Approximate values from a learned model for known or invented materials (not calculations)

With ML-DFT-r2SCAN, we obtain for Sr4Ca3La3Pd4 [I-42m] a plasma frequency of 1.63 eV.
Calculations on the neutral Sr vacancy in SrYPuO$_{6}$ [P$\bar{3}$1c, No. 163] (Sr-rich) with ML-r2SCAN+U yield a formation energy of 11.22 eV.
With ML-DD-RSH-CAM, we obtain for Li on Ca's site in CaAl2Si2O8 [P-1] (remark: further charges may be stable) a transition level above valence band (+1/0) of 0.98 eV.
With ML-r2SCANh, we obtain for Ba3Zn3Te2O12 [Ia-3d] an estimated band gap of 3.45 eV.
Calculations on As on Te's site in SrY2Te4 [Pm-3] with ML-r2SCAN+rVV10 with HSE06 band edges (remark: further charges may be stable) yield a transition level above valence band (0/-1) of 0.30 eV.
Calculations on amorphous aluminum silicon lanthanum oxynitride (Al$_{0.49}$Si$_{0.28}$La$_{0.23}$O$_{1.52}$N$_{0.08}$) with ML-r2SCAN+rVV10 (remark: a learned potential made the glass) yield a formation energy of -3.19 eV/atom.
With ML-DFT-r2SCAN, we obtain for the (001) surface of NaLiBi2 [Cmce] a surface energy of 0.33 J/m2.
Calculations on Li$_{2}$Co(SeO$_{4}$)$_{2}$ [P3m1, No. 156] with ML-r2SCAN+U yield an electron effective mass of 0.63 m_e.
Calculations on a (10$\bar{1}$5) slab of K$_{2}$Mo$_{3}$Sb$_{3}$ [P$\bar{6}$m2, No. 187] with ML-RPBE yield an adsorption energy of N by RPBE of 0.59 eV.
Calculations on the GaAs(100)–TiSb$_{2}$ interface with ML-r2SCAN with HSE06 band edges (remark: this method failed a lab check) yield an electron barrier of 0.61 eV.
With ML-r2SCAN+U+rVV10, we obtain for NaTlMnBr$_{4}$ [P2$_{1}$/m, No. 11] an estimated band gap of 3.90 eV.
Calculations on Ge$_{2}$B$_{2}$O$_{7}$ [Fddd, No. 70] with ML-DFT-r2SCAN yield a mean lattice thermal conductivity with one isotope of each element at 300 K by the Boltzmann equation in r2SCAN of 7.6 W/(m K).